AlAs/Al0.125Ga0.875As on InAs0.5P0.5(001) | ML-HSE06 + spin-orbit coupling (remark: this method failed a lab check) | conduction band offset ΔE_c (positive if lower in AlAs): -0.4 eV
InAs/In₀.₅Al₀.₅As₀.₆₂₅Sb₀.₃₇₅ heterojunction on In₀.₃₇₅Al₀.₆₂₅As(001) | ML-HSE06 + spin-orbit coupling (remark: this method failed a lab check) | conduction band offset ΔE_c (positive if lower in InAs): 0.9 eV
In₀.₂₅Al₀.₄₃₇₅Ga₀.₃₁₂₅N/InAlN (In fraction 0.375) heterojunction on GaN(10−10) | ML-HSE06 + spin-orbit coupling (remark: this method failed a lab check) | conduction band offset ΔE_c (positive if lower in In₀.₂₅Al₀.₄₃₇₅Ga₀.₃₁₂₅N): -0.2 eV
In0.4375Al0.25Ga0.3125As0.5P0.5/InP on InP(110) | ML-HSE06 + spin-orbit coupling (remark: this method failed a lab check) | conduction band offset ΔE_c (positive if lower in In₀.₄₃₇₅Al₀.₂₅Ga₀.₃₁₂₅As₀.₅P₀.₅): -0.1 eV
InGaAs (In fraction 0.375)/In₀.₁₂₅Al₀.₈₇₅As₀.₉₃₇₅Sb₀.₀₆₂₅ heterojunction on In₀.₃₁₂₅Ga₀.₆₈₇₅Sb(001) | ML-HSE06 + spin-orbit coupling (remark: this method failed a lab check) | conduction band offset ΔE_c (positive if lower in In₀.₃₇₅Ga₀.₆₂₅As): 0.8 eV
In0.1875Al0.75Ga0.0625P/GaAs on InP(110) | ML-HSE06 + spin-orbit coupling (remark: this method failed a lab check) | conduction band offset ΔE_c (positive if lower in In₀.₁₈₇₅Al₀.₇₅Ga₀.₀₆₂₅P): -0.4 eV
Hg0.125Mg0.875S/MgS0.875Te0.125 on GaAs(110) | ML-HSE06 + spin-orbit coupling (remark: this method failed a lab check) | conduction band offset ΔE_c (positive if lower in Hg₀.₁₂₅Mg₀.₈₇₅S): 0.6 eV
Al0.125Ga0.875As0.625Sb0.375/Ge on InP(001) | ML-HSE06 + spin-orbit coupling (remark: this method failed a lab check) | conduction band offset ΔE_c (positive if lower in Al₀.₁₂₅Ga₀.₈₇₅As₀.₆₂₅Sb₀.₃₇₅): -0.3 eV
In0.125Al0.3125Ga0.5625N/Al0.5625Ga0.4375N on GaN(0001) | ML-HSE06 + spin-orbit coupling (remark: this method failed a lab check) | conduction band offset ΔE_c (positive if lower in In₀.₁₂₅Al₀.₃₁₂₅Ga₀.₅₆₂₅N): 0.7 eV
InAlP (In fraction 0.75)/InAsP (P fraction 0.3125) heterojunction on GaAs(001) | ML-HSE06 + spin-orbit coupling (remark: this method failed a lab check) | conduction band offset ΔE_c (positive if lower in In₀.₇₅Al₀.₂₅P): -0.7 eV
GaAs/In₀.₃₁₂₅Al₀.₅Ga₀.₁₈₇₅P heterojunction on GaAs(110) | ML-HSE06 + spin-orbit coupling (remark: this method failed a lab check) | conduction band offset ΔE_c (positive if lower in GaAs): 0.1 eV
AlAsP (P fraction 0.6875)/In₀.₁₈₇₅Ga₀.₈₁₂₅As₀.₆₂₅P₀.₃₇₅ heterojunction on InP(001) | ML-HSE06 + spin-orbit coupling (remark: this method failed a lab check) | conduction band offset ΔE_c (positive if lower in AlAs₀.₃₁₂₅P₀.₆₈₇₅): 0.0 eV
Al₀.₈₇₅Ga₀.₁₂₅As₀.₂₅P₀.₆₈₇₅Sb₀.₀₆₂₅/Al₀.₆₈₇₅Ga₀.₃₁₂₅As₀.₈₇₅P₀.₁₂₅ heterojunction on GaAs(001) | ML-HSE06 + spin-orbit coupling (remark: this method failed a lab check) | conduction band offset ΔE_c (positive if lower in Al₀.₈₇₅Ga₀.₁₂₅As₀.₂₅P₀.₆₈₇₅Sb₀.₀₆₂₅): 0.4 eV
In0.1875Al0.8125As/Si0.6875Ge0.3125 on Si0.4375Ge0.5625(001) | ML-HSE06 + spin-orbit coupling (remark: this method failed a lab check) | conduction band offset ΔE_c (positive if lower in In₀.₁₈₇₅Al₀.₈₁₂₅As): -0.3 eV
InGaAs (In fraction 0.1875)/Si₀.₄₆₈₇₅Ge₀.₄₀₆₂₅Sn₀.₁₂₅ heterojunction on Ge(110) | ML-HSE06 + spin-orbit coupling (remark: this method failed a lab check) | conduction band offset ΔE_c (positive if lower in In₀.₁₈₇₅Ga₀.₈₁₂₅As): 0.0 eV
InP/In₀.₁₈₇₅Al₀.₁₈₇₅Ga₀.₆₂₅As heterojunction on In₀.₂₅Ga₀.₇₅As(001) | ML-HSE06 + spin-orbit coupling (remark: this method failed a lab check) | conduction band offset ΔE_c (positive if lower in InP): 0.1 eV